Estimates for ideal, clean interfaces

ML-estimated r2SCAN+rVV10 gives YGe(010) grown on Cu<sub>2</sub>O(110) (remark: this method failed a lab check: work of separation) a work of separation of 2.63 J/m².
ML-estimated r2SCAN+rVV10 predicts that Co<sub>2</sub>MnGe(110) grown on AgAlO<sub>2</sub>(10-10) (remark: this method failed a lab check: work of separation) has a work of separation of 1.49 J/m².
ML-estimated r2SCAN+rVV10 gives Pb(111) on HfO2(001) (baddeleyite structure) (remark: this method failed a lab check: a work of adhesion's change between two substrates) a work of separation of 0.53 J/m².
ML-estimated r2SCAN+rVV10 gives WC(10-10) grown on Ca<sub>2</sub>GeO<sub>4</sub>(100) (remark: this method failed a lab check: work of separation) a work of separation of 0.62 J/m².
ML-estimated r2SCAN+rVV10 gives In(101) on In2O3(11−20) (corundum structure) (remark: this method failed a lab check: a work of adhesion's change between two substrates) a work of separation of 1.04 J/m².
ML-estimated r2SCAN+rVV10 predicts that GeF<sub>2</sub>(100) grown on BeO(10-10) has a work of separation of 0.54 J/m².
ML-estimated r2SCAN+rVV10 gives LuRh<sub>2</sub>(100) grown on Cu<sub>6</sub>Sn<sub>5</sub>(001) a work of separation of 3.35 J/m².
ML-estimated r2SCAN+rVV10 gives Na<sub>2</sub>Se(111) grown on As<sub>2</sub>Se<sub>3</sub>(010) a work of separation of 0.33 J/m².